PtCuIr2 (#166) was studied in ML-HSE, where its estimated band gap equals 0.00 eV.

Within ML-r2SCAN+rVV10, monolayer SnO on HfN(100) is found to have a unrelaxed work of separation of 1.18 J/m².